Crystal  Symmetry  Functional  Remark  Result
monoclinic CsKGa2S6  P21/c  ML-r2SCAN+rVV10  -  mean electron mass 1.72 m_e
tetragonal Sr2ScO3Br  I-4  ML-r²SCAN  without LO-TO splitting  top optical phonon 619 cm-1